# Values estimated by a neural network (not simulated directly)

the TmIr3N2 (11-21) surface (P6/mmm) was studied in ML-r2SCAN, where its electron work function equals 4.8 eV.

W3Ti5 (P4/mmm) was studied in ML-r2SCAN, where its estimated band gap Eg equals 0.0 eV.

Ti3V5B8AsC (R3m) was studied in ML-PBEsol, where its modulus of rigidity equals 212 GPa.

Within ML-HSE06, the Ba2InSbTe5 (010) surface (Cmc2_1) (from the bulk band edges) is found to have an IP of 5.4 eV.

Within ML-r2SCAN, Hf3MoBi2 (P-3m1) is found to have an intrinsic resistivity at 300 K of 62 micro-ohm cm.

Within ML-r2SCAN+rVV10, the In2GeS4 (101) surface (I4/m) is found to have an IP of 5.7 eV.

the 1L-PtTe2/CoSi2(111) interface was studied in ML-r2SCAN+rVV10, where its unrelaxed work of adhesion equals 0.9 J/m2.

The Be_B defect in SnB4O7 (Cc) was studied in ML-r2SCAN with HSE06 band edges (remark: further charges may be stable), where its (0/-) CTL above the VBM equals 1.0 eV.

Cu on Co's site in Cu2CoAlO4 (P-3m1) was studied in ML-r2SCAN with HSE06 band edges (remark: further charges may be stable), where its (0/-) CTL above the VBM equals 1.4 eV.

LiWSO4 (P-1) was studied in ML-r2SCAN, where its bulk elastic modulus equals 56 GPa.

Within ML-r2SCAN, a stack with a mixed oxide of lutetium (75%) and mercury (25%) between amorphous SiO2 and amorphous HfO2 (remark: a learned potential made the glass; this method failed a lab check; the HfO2 is largely crystalline) is found to have a ΔVth of -0.54 V.

amorphous Co72Zr10Fe13Ni5 was studied in ML-r2SCAN (remark: a learned potential made the glass; the modulus is about 15% above a fully relaxed glass's), where its modulus of elasticity in tension equals 146 GPa.